Estimates, from a fitted model

Columns: ML-estimated Young's modulus [GPa]; ML-estimated thermal conductivity [W/(m K)]; ML-estimated shear modulus [GPa]
Sc0.97Ga0.03: 77 12 30.5
Lu0.1Zr0.9C0.88: 370 25 156
ScRh3B0.27C0.73: 230 3.5 88
C2/m Nd2Se2O7: 100 2.0 37.4
BaPtCTa: 130 4.8 48.0
YS5: 34 3.5 13.4
C2/m RbLi6.65K0.35Ge2O8: 90 2.0 35.7
Hf0.95Zr0.05C0.97: 440 33 191
Ta0.54Fe0.3478Si0.0222Al0.09: 260 8 97
MgPt0.46Pd0.46O: 180 48 71
Zr0.91Y0.09O1.926: 220 3.2 83
Ni0.07Au0.93: 90 130 30.5
R-3m F0.03I2.97O2S2: 15 1.0 5.9
P6_3/mmc YCuP: 160 6.2 63
Ga0.38Cr2.62: 250 13 100
SrCu3Sn4O12: 230 4.3 90
SrGd2Fe2O7: 190 3.5 73
EuB2: 190 16 83
FeP0.98Sb0.02: 310 8 131
HfCrTaTiZrC5: 430 12 180
Y8C4N7Cl9: 54 3.3 20.6
Y2MoPd3: 120 17 41.6
Zn3.73Sn0.27N0.95: 100 9 39.4
GaIn3N: 77 6.0 30.9